Machine-learning estimates, not calculations

compound & symmetry & case & functional & migration barrier [eV] \\
\hline
indium(III) phosphide (InP) & - & indium-vacancy-assisted migration of indium-site aluminum, triply negative & surrogate r2SCAN meta-GGA & 2.26 \\
orthorhombic nickel monosilicide & Pnma & nickel-vacancy-assisted migration of nickel-site boron & ML-predicted r2SCAN meta-GGA & 1.99 \\
gallium(III) nitride (GaN) & - & interstitial phosphorus (Pᵢ) diffusion, net charge +5 & estimated HSE06 hybrid DFT & 2.47 \\
ZrO2 & P42/nmc & Ti migration by the interstitial mechanism, tetragonal, charge +2 & ML-estimated HSE06 hybrid DFT & 2.3 \\